compound; symmetry; system; method; work function [eV]
TaCoRh2; P4/mmm; (104) surface; ML-r2SCAN; 4.7